Surrogate-model predictions

When Be on Si's site next to Lu on Si's site in 3C-SiC (space group F-43m) is calculated with ML-predicted HSE06, the binding energy (positive if they attract) (Be_Si(-2) + Lu_Si(-1) → Be_Si–Lu_Si(-3)) is -0.68 eV. When a single La atom replacing Ga and Hf substituting for Ga on neighbouring sites in wurtzite GaN (space group P63mc) is calculated with ML-predicted HSE06, the binding energy (attraction positive) for Hf_Ga(+1) + La_Ga(0) → Hf_Ga–La_Ga(+1) is 0.12 eV. We ran ML-HSE06 on one Be atom in place of a host C atom and Be occupying one C site on neighbouring sites in C (space group Fd-3m) and found that its neutral binding energy is 4.23 eV. When the complex formed by a vanadium interstitial defect and a tantalum-for-aluminum substitution in α-aluminum oxide (space group #167) is calculated with estimated HSE, the association energy (energy cost of separating the pair) for (Ta(Al)–vanadium(i))^•••• from Ta(Al)^•• + vanadium(i)^•• is -1.34 eV. When Mg substituting for Hf immediately neighbouring the Fe_Hf substitutional defect in monoclinic HfO2 is calculated with estimated HSE06, the charge-neutral pair binding energy is 0.7 eV. When Sn substituting for Al paired with the Al vacancy in rhombohedral LaAlO3 is calculated with ML-estimated HSE06, the binding energy (positive if they attract) (between neutral defects) is 4.19 eV. When the first-neighbour pair formed by the Hf-on-Ga substitution and a single Si atom replacing Ga in zinc-blende GaAs (space group F-43m) is calculated with estimated HSE06, the stabilization energy of the pair in Hf_Ga(+1) + Si_Ga(+1) + e⁻ → Hf_Ga–Si_Ga(+1) is -0.24 eV. We ran surrogate HSE06 on Mg at a Si site next to P in place of one Ge atom in zinc-blende SiGe (an ordered alloy) and found that its energy gain upon Mg_Si(-1) + P_Ge(+1) → Mg_Si–P_Ge(0) is 1.08 eV. When beryllium on the aluminum site beside an Ag_Al substitution in wurtzite AlN (space group P63mc) is calculated with ML-predicted HSE06, the pair binding energy (Ag_Al(+1) + Be_Al(0) → Ag_Al–Be_Al(+1)) is 0.4 eV. When the Be_i-Na_i pair in α-CaF2 is calculated with estimated HSE06, the neutral complex dissociation energy is 0.28 eV. When Ta at a Ti site next to a W_Ti substitution in anatase TiO2 (space group I41/amd) is calculated with ML-HSE06, the E_B (neutral) is -0.01 eV. When the first-neighbour pair formed by the Li-on-B substitution and an extra Na atom between lattice sites in h-BN (space group P63/mmc) is calculated with ML-HSE06, the reaction energy gain for Li_B(-1) + Na_i(+1) → Li_B–Na_i(0) is 2.6 eV. We ran surrogate HSE06 on substitutional Se on the O sublattice beside a Ga atom occupying a Si site in alpha-quartz SiO2 (space group P3221) and found that its binding energy evaluated at mid-gap is 0.52 eV. When Cd on Ga's site next to La on In's site in CuAu-I ordered InGaAs2 (an ordered alloy) is calculated with ML-predicted HSE06, the binding energy (positive if they attract) (Cd_Ga(-1) + La_In(0) + h⁺ → Cd_Ga–La_In(0)) is 0.05 eV. When a complex of a Cu_In substitution and Ga on the P site in zinc-blende InP is calculated with estimated HSE06, the association energy for Cu_In(-2) + Ga_P(0) → Cu_In–Ga_P(-2) is 0.57 eV. When a complex of a chlorine atom occupying an oxygen site and tin on the zirconium site in monoclinic ZrO2 is calculated with surrogate HSE06, the binding energy for Cl_O(+1) + Sn_Zr(0) → Cl_O–Sn_Zr(+1) is 0.54 eV.